Machine-learning estimates, not calculations

Within surrogate r2SCAN+rVV10, CuS(0001) on AgCuS(001) (remark: this method failed a lab check: work of separation) is found to have a work per unit area to separate the interface into two free surfaces of 0.98 J/m2.
CoB(001) on TiGa3(001) was studied in surrogate r2SCAN+rVV10, where its work per unit area to separate the interface into two free surfaces equals 3.88 J/m2.
YH2(111) on AlB2(0001) was studied in surrogate r2SCAN+rVV10, where its work per unit area to separate the interface into two free surfaces equals 2.72 J/m2.
PrH2(110) on YFeO3(001) was studied in surrogate r2SCAN+rVV10 (remark: this method failed a lab check: work of separation), where its work per unit area to separate the interface into two free surfaces equals 2.25 J/m2.
Within surrogate r2SCAN+rVV10, K2PtS2(011) on TaON(11-1) is found to have a work per unit area to separate the interface into two free surfaces of 0.65 J/m2.
Within surrogate r2SCAN+rVV10, a film of Re(0001) on Ta2Si(101) (remark: this method has passed no lab check, and failed one on pairs that react) is found to have a reversible work per unit area to separate the interface into two free surfaces of 4.94 J/m2.
Within surrogate r2SCAN+rVV10, LuIr2(100) on RbGeI3(100) (remark: this method failed a lab check: work of separation) is found to have a work per unit area to separate the interface into two free surfaces of 1.77 J/m2.
Within surrogate r2SCAN+rVV10, BaPd(111) on LiGa(111) is found to have a work per unit area to separate the interface into two free surfaces of 1.1 J/m2.
NdCd(100) on LaGa2(0001) was studied in surrogate r2SCAN+rVV10, where its work per unit area to separate the interface into two free surfaces equals 2.58 J/m2.
Within surrogate r2SCAN+rVV10, Ta(110) on Ti5Si4(001) is found to have a work per unit area to separate the interface into two free surfaces of 3.88 J/m2.
Within surrogate r2SCAN+rVV10, LaTe(100) on HfS2(0001) (remark: this method failed a lab check: work of separation) is found to have a work per unit area to separate the interface into two free surfaces of 1.16 J/m2.
Within surrogate r2SCAN+rVV10, I4/mmm Gd2BiO2(101) on P63/mmc SrIn2P2(0001) (remark: this method failed a lab check: work of separation) is found to have a work per unit area to separate the interface into two free surfaces of 1.07 J/m2.